Neural-network predictions for possibly hypothetical materials.

Compound & Functional & Result \\
\hline
F-43m ZnS(100) on Cmc21 Al4CO4(010) & ML-r2SCAN+rVV10 with HSE06 band edges & barrier height for holes going from ZnS to Al$_4$CO$_4$ 1.43 eV \\
cubic CdSe(110)/monoclinic ScTaO$_4$(010) junction & ML-r2SCAN+rVV10 with HSE06 band edges & barrier height for holes going from CdSe to ScTaO$_4$ 2.25 eV \\
cubic KNiF$_3$(100)/tetragonal MgF$_2$(100) junction & ML-r2SCAN+rVV10 with HSE06 band edges & barrier height for holes going from KNiF$_3$ to MgF$_2$ 2.41 eV \\
R-3 MnTiO3(10-14) on I-42d CuAlTe2(001) & ML-r2SCAN+rVV10 with HSE06 band edges & barrier height for holes going from MnTiO$_3$ to CuAlTe$_2$ -1.35 eV \\